Machine-learning estimates, not calculations

1. wurtzite GaN (space group P63mc), cadmium substituting for gallium paired with an iron interstitial: surrogate HSE06 (remark: shallow levels aren't counted) +1/0 transition level relative to the CBM (downward) 1.71 eV
2. wurtzite ZnO (space group P63mc), Ag on the Zn sublattice and substitutional Sc on the Zn site on neighbouring sites: estimated HSE06 defect-pair binding energy for Ag_Zn(-1) + Sc_Zn(+1) → Ag_Zn–Sc_Zn(0) 0.58 eV
3. monoclinic HfO2, S on O's site next to interstitial K: ML-estimated HSE06 binding energy (positive if they attract) (S_O(0) + K_i(+1) → S_O–K_i(+1)) 0.16 eV
4. diamond cubic Si (space group Fd-3m, #227), complex of Ge at a substitutional site and interstitial vanadium: ML-estimated HSE06 pair binding energy for (Ge$_{Si}$–vanadium$_{i}$)$^{2+}$ formed from Ge$_{Si}^{0}$ + vanadium$_{i}^{2+}$ (energy released on pairing) 0.01 eV
5. β-Ga2O3, Ti replacing a Ga atom beside C substituting for Ga: ML-estimated HSE06 (remark: shallow levels aren't counted) transition level below conduction band (+3/+2) 4.08 eV
6. bixbyite In2O3, molybdenum on the indium site next to a Re_In substitution: ML-estimated HSE06 (remark: shallow levels aren't counted) ε(+5/+4) − E_V 1.28 eV
7. β-SiC, empty Si lattice site and substitutional Pd on the Si site on neighbouring sites: surrogate HSE06 complex binding energy for total charge -2 0.25 eV
8. α-Al2O3, F on the O sublattice adjacent to the Te_O substitutional defect: ML-predicted HSE06 complex binding energy, F_O(-1) + Te_O(0) + 2 e⁻ → F_O–Te_O(-3) 1.39 eV
9. m-ZrO2, Sn on Zr's site next to interstitial Be: estimated HSE06 (remark: shallow levels aren't counted) ε(+2/0) referenced to the valence band edge 3.54 eV
10. hexagonal La2O3, C_O-P_O complex: ML-predicted HSE06 fixed-charge binding energy (q = -1) 1.69 eV
11. cubic BN, first-neighbour pair formed by one Cr atom in an interstitial position and Hf substituting for B: surrogate HSE06 binding energy (positive if they attract) (Hf_B(0) + Cr_i(0) → Hf_B–Cr_i(0)) 2.16 eV
12. zinc-blende InP, interstitial Be next to the P vacancy: ML-predicted HSE06 pair binding energy for a Fermi level at mid-gap 0.87 eV
13. wurtzite AlN, S on N's site next to Ta on Al's site: surrogate HSE06 fixed-charge binding energy (q = +1) 0.6 eV